Estimates from a network trained on simulations for materials that may not exist (not calculations).

| Compound | Space group | Theory | E_f [eV/atom] |
|---|---|---|---|
| Hf9W4Co | P63/mmc, #194 | ML-r2SCAN | -0.1 |
| Tb4N2Se3 | C2/m, #12 | ML-r2SCANh | -2.2 |